{"formula": "Co4ZnAl9Mn4", "sg": "P-1", "xc": "ML-r2SCAN", "absorption cross section per unit volume of a small sphere in water from 400 to 700 nm [μm²/μm³]": 13.7}
{"formula": "InNa6Sc", "sg": "P4/mmm", "xc": "ML-r2SCAN", "remark": "probably metallic, and in good metals electrons carry most of the heat", "theoretical minimum κL [W/(m K)]": 0.393}
{"formula": "BiRbTeS", "sg": "R3m", "xc": "ML-r2SCAN+rVV10 shifted to the HSE06 gap", "RI at 589 nm": 3.72}
{"formula": "La4Si2I3", "sg": "P-3m1", "xc": "ML-r2SCAN+rVV10", "interband part of Im ε(ω) at a photon energy of 1.25 eV": 6.4}
{"formula": "Hg0.4375Cd0.5625S0.375Se0.625/Al0.5Ga0.5As on Zn0.875Cd0.125Se(001)", "xc": "ML-HSE06 + SOC", "predicted Eg(Al0.5Ga0.5As) [eV]": 1.90}
{"formula": "3C-SiC (001)–Zr2Cu interface", "xc": "ML-r2SCAN with HSE06 band edges", "remark": "this method failed a lab check", "hole Schottky barrier [eV]": 1.95}
{"formula": "RhCr10Hf", "sg": "Cmmm", "xc": "ML-r2SCAN", "interband part of Im ε(ω) at a photon energy of 1.5 eV": 31.3}
{"formula": "ZnPdSr", "sg": "P63/mmc", "xc": "ML-r2SCAN", "interband part of Im ε(ω) at a photon energy of 1.5 eV": 13.1}
{"formula": "NiSeTeO6", "sg": "P21212", "xc": "ML-HSE06", "sub-bandgap reflectance": 0.111}
{"formula": "CuSc2O6S", "sg": "P2", "xc": "ML-r2SCAN", "maximum atomic magnetic moment μ_max [μ_B]": 0.61}
{"formula": "Cd2MgTe3", "sg": "Cc", "case": "Pm_{Cd} defect", "xc": "ML-r2SCAN+rVV10 with HSE06 band edges", "remark": "further charges may be stable; 4f levels left out", "donor ionization energy (+/0) [eV]": 0.04}
{"formula": "Pm5Te8", "sg": "F-43m", "xc": "ML-r2SCAN+rVV10", "luminous transmittance of a 10 nm thick film [%]": 61.6}
{"formula": "Mo2Sc2Mg3O12", "sg": "P1", "xc": "ML-r2SCAN+U", "Young modulus [GPa]": 180}
{"formula": "SmCsSe2", "sg": "R-3m", "xc": "ML-r2SCAN+rVV10", "vibrational Helmholtz free energy at 298 K [meV per atom]": -59}
{"formula": "V4Nb3TaO20", "sg": "Pm", "xc": "ML-r2SCAN", "maximum phonon frequency [cm^-1]": 1091}
{"formula": "Mo2ScO2Cl7", "sg": "Pmmn", "xc": "ML-HSE06", "optical birefringence": 0.182}
{"formula": "CdCaRbKAs2", "sg": "R-3m", "xc": "ML-r2SCAN + SOC", "valence-band spin-splitting strength αv [eV Å]": 0.0000}
{"formula": "FrSrF4", "sg": "I41/a", "xc": "ML-r2SCAN shifted to the HSE06 gap", "refractive index for 589 nm light polarised normal to the c axis": 1.72}
{"formula": "Ba2TeS", "sg": "R-3m", "xc": "ML-r2SCAN + SOC", "conduction-band spin splitting Δc [meV]": 0.0}
{"formula": "I-42d CuGaSe2(110) on Cmcm KCuO2(010)", "xc": "ML-r2SCAN+rVV10", "interface dipole barrier [eV]": 1.22}
{"formula": "Fe4Ga3Sb", "sg": "R-3m", "xc": "ML-r2SCAN", "interband part of Im ε(ω) at a photon energy of 0.75 eV": 42.9}
{"formula": "Au4Ni4Co", "sg": "I4/mmm", "xc": "ML-r2SCAN", "Young modulus [GPa]": 144}
{"formula": "Cu5Ag2Ba5", "sg": "C222", "xc": "ML-r2SCAN", "cohesive energy Ec including the spin-orbit interaction [eV per atom]": 2.99}
{"formula": "RhAl2Mn", "sg": "Pmm2", "xc": "ML-r2SCAN", "interband part of Im ε(ω) at a photon energy of 0.5 eV": 43.2}
{"formula": "SnGa4S7", "sg": "Pc", "xc": "ML-r2SCAN", "maximum phonon frequency [cm^-1]": 419}
{"formula": "CaTa7Sb35Pd7", "sg": "I-4m2", "xc": "ML-r2SCAN", "absorption cross section per unit volume of a small sphere in water from 700 to 1350 nm [μm²/μm³]": 3.29}
{"formula": "SnCuCa8S10", "sg": "Pna21", "xc": "ML-r2SCAN+rVV10 and r2SCAN", "effective longitudinal optical phonon frequency [meV]": 32.8}
{"formula": "CrPtNiO6", "sg": "P-31c", "xc": "ML-r2SCAN+U", "mean sound velocity vm [km s⁻¹]": 3.56}
{"formula": "CrTi4Si3Ge3", "sg": "C2/m", "xc": "ML-r2SCAN", "product of resistivity and mean free path [×10⁻¹⁶ Ω m²]": 23.4}
{"formula": "YHfIn", "sg": "P4/nmm", "xc": "ML-r2SCAN", "CIELAB lightness L*": 75.9}
{"formula": "C10H23N2O2PS2", "sg": "P-1", "xc": "ML-r2SCAN+rVV10 shifted to the HSE06 gap", "predicted absorption onset energy minus bandgap [eV]": 0.061}
{"formula": "P4/mmm CoPt(100) on Fd-3m Si(100)", "xc": "ML-r2SCAN+rVV10", "minimum interfacial distance [angstrom]": 2.27}